Estimates from a network trained on simulations for real and hypothetical materials (not calculations):

formula; space group; functional; states at the Fermi level [per eV per atom]
ZnRu3; Pmmn; ML-r²SCAN; 0.672
Na5AlTe2; I4/mmm; ML-r2SCAN+rVV10; 0.148
orthorhombic Ca7Al3C2; Cmmm; ML-r²SCAN; 0.537
CaPd2Bi2; P4/nmm; ML-r²SCAN; 0.446